Surrogate-model predictions

ML-HSE06 gives the Ag_Hf-Be_Hf complex in monoclinic HfO2 (space group P21/c) a neutral binding energy of 1.46 eV.
ML-predicted HSE06 predicts that a nearest-neighbor pair of substitutional Ta on the Cu sublattice and Cl at an O site in cuprite (Cu2O) has a binding energy (positive if they attract) (Cl_O(-1) + Ta_Cu(+1) → Cl_O–Ta_Cu(0)) of 0.93 eV.
ML-predicted HSE gives Al on C's site next to interstitial vanadium (V, which isn't a vacancy) in C (space group Fd-3m) a pair binding energy (isolated defects minus complex) for Al_{C}[-] + vanadium_{i}[0] -> (Al_{C}-vanadium_{i})[-] of 1.13 eV.
ML-estimated HSE06 predicts that a nearest-neighbor pair of a nickel atom at an interstitial site and a titanium atom occupying a silicon site in 4H-SiC has a binding energy of the pair in charge state -1 of 0.8 eV.
surrogate HSE06 predicts that the Pd_Si-Cr_i complex in diamond cubic Si has a binding energy for all-neutral constituents of 1.64 eV.
ML-predicted HSE06 gives Cd replacing a Si atom paired with Se substituting for O in low quartz (SiO2) a binding energy of the pair in charge state +2 of 5.43 eV.
estimated HSE06 gives the Ga_Ge-Na_Ge pair in rutile GeO2 (space group P42/mnm) a complex binding energy, Ga_Ge(-1) + Na_Ge(0) → Ga_Ge–Na_Ge(-1) of 0.41 eV.
estimated HSE06 predicts that substitutional S on the O sublattice next to a W_Zr substitution in monoclinic ZrO2 has a complex binding energy for total charge 0 of 0.49 eV.
ML-HSE06 gives substitutional Ti on the Al site and Sn substituting for Al on neighbouring sites in 2H-AlN a charge-conserving binding energy for Sn_Al(-1) + Ti_Al(-1) → Sn_Al–Ti_Al(-2) of 0.23 eV.
estimated HSE06 gives one Hf atom in place of a host Ga atom directly beside Hf occupying one Ga site in wurtzite GaN a binding energy (Fermi level at mid-gap) of -0.37 eV.
surrogate HSE06 predicts that Ca in place of one Si atom paired with the Zr vacancy in zircon (ZrSiO4) has a neutral-state association energy of 3.22 eV.
surrogate HSE06 gives C on S's site next to interstitial S in zinc-blende ZnS a binding energy (positive if they attract) (C_S(+2) + S_i(0) → C_S–S_i(+2)) of 2.38 eV.
surrogate HSE06 predicts that the Nb_Ga substitutional defect immediately neighbouring the Zn_Ga substitutional defect in β-Ga2O3 (space group C2/m) has a fixed-charge binding energy for Nb_Ga(0) + Zn_Ga(-1) → Nb_Ga–Zn_Ga(-1) of 0.11 eV.
ML-predicted HSE06 gives the Be_i-Li_i pair in B4 ZnO a charge-neutral pair binding energy of -0.48 eV.
estimated HSE06 gives a complex of Cu on the Al site and Fe at an Al site in α-Al2O3 a binding energy (positive if they attract) (Cu_Al(0) + Fe_Al(0) → Cu_Al–Fe_Al(0)) of 0.58 eV.
ML-estimated DFT-HSE06 predicts that C on Sn's site next to interstitial vanadium (V, which isn't a vacancy) in α-SnO (space group P4/nmm) has a binding energy (neutral pair from neutral constituents, energy cost of separating the pair) of 1.42 eV.
estimated HSE06 gives the Zr_Sc-H_i complex in bixbyite Sc2O3 a binding energy for E_F pinned at the conduction band's bottom of 0 eV.
surrogate HSE06 predicts that Ni at a site normally held by Ga paired with S on the P sublattice at nearest-neighbour distance in zinc-blende GaP has a binding energy for E_F pinned at the conduction band's bottom of 0.64 eV.
ML-HSE06 predicts that a nearest-neighbor pair of strontium in place of one zinc atom and a tin atom occupying a gallium site in crystalline InGaZnO4, with Ga and Zn ordered in rows has a neutral binding energy of 0.01 eV.
ML-HSE06 predicts that a complex of Ag at a Ti site and a Mo_Sr substitution in tetragonal SrTiO3 has a binding energy (positive if they attract) (Ag_Ti(-3) + Mo_Sr(+4) → Ag_Ti–Mo_Sr(+1)) of 0.98 eV.
surrogate HSE06 gives C on N's site next to Zn on B's site in BN (space group F-43m) a binding energy of the complex formed via C_N(-1) + Zn_B(-1) → C_N–Zn_B(-2) of -1.56 eV.
ML-HSE06 predicts that the Br_N-P_Si pair in β-Si3N4 has an energy lowering upon pairing, Br_N(0) + P_Si(-1) → Br_N–P_Si(-1) of 2.57 eV.
estimated HSE06 gives an Y atom occupying an In site next to an In vacancy in bixbyite In2O3 a binding energy when E_F lies at the host's own trapped hole's level of 0.37 eV.
surrogate HSE06 predicts that a C atom at an interstitial site paired with a Li interstitial in germanium has a binding energy at E_F = mid-gap of 0.66 eV.
estimated HSE06 gives a Pt_Ge substitution beside a C_Ge substitution in SiGe, ordered as zinc blende (the real alloy is random) a binding energy, neutral complex from neutral partners of 0.26 eV.
ML-HSE06 predicts that the nearest-neighbour pair of Ga occupying one Hf site and B on the Zr sublattice in HfZrO4 (space group Pc) (an ordered alloy) has a binding energy when E_F lies at the host's own trapped hole's level of 0.79 eV.
ML-estimated HSE06 gives Ti on Si's site next to interstitial Be in Si2N2O (space group Cmc21) a pair binding energy (Ti_Si(0) + Be_i(+2) → Ti_Si–Be_i(+2)) of 0.44 eV.
estimated HSE06 predicts that Be at an interstitial site directly beside Sn substituting for Ga in zinc-blende GaAs has a binding energy evaluated at mid-gap of -0.51 eV.
ML-estimated HSE06 predicts that an extra, interstitial cobalt atom beside calcium substituting for molybdenum in 2H-MoS2 (space group P63/mmc) has a binding energy (positive if they attract) (Ca_Mo(-1) + Co_i(+1) → Ca_Mo–Co_i(0)) of 0.88 eV.